Estimates for ideal, clean interfaces

ML-predicted r2SCAN+rVV10 run on Au(001) on V2C(110) (ζ-Fe2N structure) (remark: this method has passed no lab check, and failed one on pairs that react) finished: work of separation = 3.45 J/m²